ML-r2SCAN meta-GGA predicts that Co8 Sr3(201) surface (Cmmm, no. 65) has a surface formation energy of 0.9 J/m2. ML-r2SCAN meta-GGA gives Sn1 Te8 V4(11-23) surface (R3m, no. 160) a surface formation energy of 0.3 J/m2. ML-r2SCAN meta-GGA gives Ge4 S1 Se3(120) surface (Pmn21, no. 31) a surface formation energy of 0.2 J/m2. ML-r2SCAN meta-GGA gives B1 N2 Ta1(11-20) surface (R3m, no. 160) a surface formation energy of 2.4 J/m2. ML-r2SCAN meta-GGA gives B1 Ga3 O6(201) surface (Pnma, no. 62) a surface formation energy of 1.3 J/m2. ML-DFT (PBEsol) gives Ce1 Si1(211) surface (Pnma, no. 62) a surface formation energy of 1.2 J/m2. ML-r2SCAN meta-GGA predicts that the (211) surface of LaGa3 (Pm-3m) has a surface formation energy of 0.7 J/m2. ML-r2SCAN meta-GGA gives Ba2 O6 Ru1 Sr1(31-1) surface (C2/m, no. 12) a surface formation energy of 0.7 J/m2. ML-r2SCAN meta-GGA predicts that Al1 N4 Zr4(310) surface (I4/m, no. 87) has a surface formation energy of 1.5 J/m2. ML-r2SCAN meta-GGA gives the (111) surface of Mg3SbN (Pm-3m) a surface formation energy of 1.2 J/m2. ML-r2SCAN+rVV10 gives the (101) surface of Sr3Te2S (I4/mmm) a surface formation energy of 0.6 J/m2. ML-r2SCAN meta-GGA gives Ni1 Si9(0001) surface (P-3m1, no. 164) a surface formation energy of 1.4 J/m2.